# Learned estimates of DFT results for real and hypothetical materials (not first-principles results)

Si0.875Ge0.0625Sn0.0625/Al0.875Ga0.125As0.875P0.125 heterostructure, strained to Si0.5Ge0.5 (001) by ML-HSE06 + spin-orbit coupling -> estimated energy gap of Si0.875Ge0.0625Sn0.0625 0.92 eV